{"compound": "Ag₂BeSiO₄", "space_group": "No. 82", "method": "ML-r²SCAN, quasi-harmonic to first order", "mean linear thermal expansion at 300 K by r2SCAN [10⁻⁶/K]": 8.2}
{"compound": "MgGa₃Ag₈MoRh₂", "space_group": "No. 160", "method": "ML-r²SCAN, quasi-harmonic to first order", "mean linear thermal expansion at 300 K by r2SCAN [10⁻⁶/K]": 17.0}
{"compound": "Ca₈SnPb₃Se₁₆", "space_group": "No. 55", "method": "ML-r²SCAN+rVV10, quasi-harmonic to first order", "mean linear thermal expansion at 300 K by r2SCAN [10⁻⁶/K]": 14.1}
{"compound": "NiAl₃", "space_group": "No. 65", "method": "ML-r²SCAN", "mean linear thermal expansion at 300 K [ppm/K]": 12.0}